Estimates, from a fitted model

# ML-estimated band-gap energy [electron volts]; ML-estimated melting point [K]
Ag2 Ge1 Te4 Zn1 0.80 940
BaLa2NiO5 (I4/mcm) 2.38 2164
MgZn₂Sb₁.₈As₀.₂ 0.32 1040
Be1 P2 Si1 2.02 1990
indium gallium nitride In₀.₀₈Ga₀.₉₂N 2.97 2070
potassium rubidium hafnium sulfide K₃.₆Rb₀.₄Hf₃S₁₄ 2.60 1088
Ni4 O1 S3 0.76 1446
C3MnN3O (R-3) 4.13 639